Surrogate-model predictions

Q: What does ML-estimated r2SCAN+rVV10 give for tetragonal SrS2(001) with a hexagonal NiAs(10-10) overlayer (remark: this method failed a lab check: work of separation)?
A: The work per unit area to separate the interface into two free surfaces is 1.1 J m-2.

Task: estimate the ML-estimated r2SCAN+rVV10 result for hexagonal Ti2InN(0001) with a L12 ScRh3(110) overlayer.
Answer: work per unit area to separate the interface into two free surfaces 5.5 J m-2

Task: estimate the ML-estimated r2SCAN+rVV10 result for rhombohedral Cs2O(0001) with a tetragonal MnO2(100) overlayer.
Answer: work per unit area to separate the interface into two free surfaces 0.7 J m-2

Task: estimate the ML-estimated r2SCAN+rVV10 result for cubic FeCo(110) with a face-centered cubic Pt(111) overlayer.
Answer: work per unit area to separate the interface into two free surfaces 4.7 J m-2

Q: What does ML-estimated r2SCAN+rVV10 give for cuprite Cu2O(110) with a cubic Ir(100) overlayer (remark: this method failed a lab check: work of separation)?
A: The work per unit area to separate the interface into two free surfaces is 2.8 J m-2.

Task: estimate the ML-estimated r2SCAN+rVV10 result for cubic Si(111) with a hexagonal NiSb(0001) overlayer (remark: this method failed a lab check: work of separation).
Answer: work per unit area to separate the interface into two free surfaces 3.8 J m-2

Q: What does ML-estimated r2SCAN+rVV10 give for rhombohedral LaAlO3(10-14) with an A15 Nb3Au(110) overlayer (remark: this method failed a lab check: work of separation)?
A: The work per unit area to separate the interface into two free surfaces is 2.1 J m-2.

Task: estimate the ML-estimated r2SCAN+rVV10 result for α-SrTa2O6(100) with a rhombohedral BiAlO3(11-20) overlayer.
Answer: work per unit area to separate the interface into two free surfaces 2.5 J m-2